# ML estimates for real and hypothetical materials (not calculations)

Task: estimate the ML-r²SCAN result for BaN4Pa2 (Fd-3m, #227).
Answer: hole mass 1.39 m_e